Surrogate-model predictions

surrogate HSE06 run on cubic aluminum arsenide, complex of arsenic-site fluorine and potassium in an interstitial position (F_As–K_i) finished: binding energy Eb (energy released on pairing) for F_As′′ + K_i^{•} ⇌ (F_As–K_i)′ = 1.57 eV